ML-RPBE gives the (100) surface of SmPd2P2 [P4/nmm] a hydrogen adsorption energy calculated with the RPBE functional of -0.18 eV.
an ML model of the study of adsorption in HSE06 (starting from r2SCAN's structures) predicts that the (011) surface of AgPdSbTe₃ [Pnma] has a HSE06 ΔE_ads(H) of 0.28 eV.
ML-RPBE predicts that the (110) surface of Al₂CuSn [Fm3̄m] has a nitrogen adsorption energy calculated with the RPBE functional of -0.55 eV.
ML-BEEF-vdW, on RPBE's structures gives the (0001) surface of Sm2Mn15Al2 [R-3] a BEEF-vdW oxygen adsorption energy E_ads of -1.91 eV.